A fitted model's guesses for real and hypothetical materials:

Compound & Functional & Remark & n-SBH [eV] \\
\hline
hexagonal niobium nitride (10-12)/tetragonal zinc germanium arsenide (110) Schottky contact & ML-r²SCAN+rVV10 with HSE06 band edges & this method failed a lab check & 0.67 \\
orthorhombic Ru2Si (100)/orthorhombic scandium aluminate (100) Schottky contact & ML-r²SCAN+rVV10 with HSE06 band edges & this method failed a lab check & 2.59 \\
hexagonal PtSb (10-11)/monoclinic barium orthotitanate (10-1) Schottky contact & ML-r²SCAN+rVV10 with HSE06 band edges & this method failed a lab check & 2.73 \\
cubic Mo3Ga (111)/tetragonal AlInAs2 (100) [zincblende (110)] Schottky contact & ML-r²SCAN+rVV10 with HSE06 band edges & this method failed a lab check & 0.60 \\
monoclinic Nb2Se3 (10-1)/orthorhombic yttrium scandate (100) Schottky contact & ML-r²SCAN+rVV10 with HSE06 band edges & this method failed a lab check & 3.34 \\
cubic niobium nitride (100)/orthorhombic InGaN2 (100) [wurtzite (11-20)] Schottky contact & ML-r²SCAN+rVV10 with HSE06 band edges & this method failed a lab check & -0.14 \\
tetragonal ditungsten boride (001)/cubic sodium chloride (100) Schottky contact & ML-r²SCAN+rVV10 with HSE06 band edges & this method failed a lab check & 1.66 \\
cubic vanadium dihydride (110)/cubic lanthanum oxide (110) Schottky contact & ML-r²SCAN+rVV10 with HSE06 band edges & this method failed a lab check & 1.22 \\
tetragonal dihafnium silicide (001)/orthorhombic Te2SO7 (010) Schottky contact & ML-r²SCAN+rVV10 with HSE06 band edges & this method failed a lab check & 2.28 \\
cubic vanadium (110)/hexagonal magnesium telluride (10-10) Schottky contact, lattice match 2 & ML-r²SCAN+rVV10 with HSE06 band edges & this method failed a lab check & 1.15 \\
Pnma IrGe(001) on Amm2 KNbO3(100) & ML-r²SCAN+rVV10 with HSE06 band edges & this method failed a lab check & -0.06 \\
Fm-3m Cu(100) on I-42d CaGeN2(001) & ML-r²SCAN+rVV10 with HSE06 band edges & this method failed a lab check & 2.51 \\